Surrogate-model predictions

Within ML-predicted HSE06, Br_O–V_O pair with charge +3 in hafnon, HfSiO4 is found to have a hopping barrier for long-range diffusion of 3.19 eV. Within ML-predicted HSE06, a nearest-neighbor pair of Ti on the La site and substitutional B on the Al sublattice in rhombohedral LaAlO3 (remark: shallow levels aren't counted) is found to have a transition level above valence band (+2/+1) of 0.47 eV. Within ML-predicted r2SCAN, I migration by the vacancy mechanism in TiC [Fm-3m] (rock-salt, on Ti's site, paired with a vacancy of Ti) is found to have a kinetic barrier to long-range diffusion of 5.1 eV. A complex of one S atom in place of a host O atom and Y substituting for Hf at nearest-neighbour separation in monoclinic HfO2 was studied in ML-estimated HSE06, where its charge-conserving binding energy for S_O(+2) + Y_Hf(-1) → S_O–Y_Hf(+1) equals 0.74 eV. A S_Si substitution paired with a Fe atom at an interstitial site in diamond cubic Si [Fd-3m] was studied in estimated HSE06 (remark: shallow levels aren't counted), where its thermodynamic charge transition level (+1/0) from the valence band equals 0.68 eV. A nearest-neighbor pair of C on the Si site and C replacing a N atom in β-Si3N4 was studied in surrogate HSE06, where its energy lowering upon pairing, C_N(-1) + C_Si(0) → C_N–C_Si(-1) equals 1.34 eV. Within estimated HSE06, a complex of N at an O site and Ta on the In site in bixbyite In2O3 [Ia-3] (remark: shallow levels aren't counted) is found to have a transition level below conduction band (+3/+1) of 1.66 eV. Within estimated r2SCAN, the P_O–V_O complex in charge state -1 in SiO2 (α-quartz) is found to have a migration energy of 4.78 eV.